Estimates for ideal, clean interfaces

{"compound": "β-Ta2N(11-2-1)/trigonal MgI2(0001) junction", "method": "ML-r2SCAN+rVV10", "remark": "this method failed a lab check: work of separation", "ideal work of separation [J m-2]": 0.28}
{"compound": "tetragonal NbP(001)/anti-ThCr2Si2-type La2BiO2(101) junction", "method": "ML-r2SCAN+rVV10", "ideal work of separation [J m-2]": 2.32}